Surrogate-model predictions

[ML-estimated HSE] HfO2 in Pca21, Ta on Hf's site next to W on Hf's site (remark: shallow levels aren't counted): trap level E_t − E_v (7−/5−) = 5.76 eV